Approximate values: calculated results with some random noise added.

For a substitutional Be impurity (Al or Ga site) at the AlAs/GaAs(001) interface (at a coverage of 1.56 × 10¹⁴ atoms cm⁻²), we find the approximate r2SCAN meta-GGA segregation energy from bulk GaAs to be 0.00 eV.
Estimated E_seg (from bulk Ge) for the Ge/Si(110) heterojunction with Cu incorporated interstitially at the interface (at a coverage of 1.59 × 10¹⁴ atoms cm⁻²) (remark: another sort of site lies lower) (approximate r2SCAN meta-GGA): about -0.47 eV.
According to approximate r2SCAN meta-GGA, the E_seg (from bulk Si) for interstitial copper at the interface of Si0.5Ge0.5 grown on (111)-oriented silicon (at a coverage of 1.95 × 10¹⁴ atoms cm⁻²) (remark: another sort of site lies lower; the alloy is an ordered stand-in) equals about 0.02 eV.
Approximate r2SCAN meta-GGA segregation energy from bulk In0.5Ga0.5P for Ge in place of Al, Ga or In at the interface of In0.5Al0.5P on In0.5Ga0.5P(001) (0.78×10¹⁴ per cm²): about 0.01 eV.
Modelling interstitial oxygen at the interface of Si0.5Ge0.5 grown on (111)-oriented silicon (at a coverage of 1.95 × 10¹⁴ atoms cm⁻²) (remark: the alloy is an ordered stand-in) with approximate HSE06 hybrid DFT, one finds that the segregation energy from bulk Si0.5Ge0.5 is 0.04 eV.
Applied to a substitutional Si impurity (Ga or In site) at the In0.5Ga0.5P/GaAs(001) interface (at a coverage of 1.56 × 10¹⁴ atoms cm⁻²), approximate r2SCAN meta-GGA gives the segregation energy from bulk In0.5Ga0.5P as 0.23 eV.
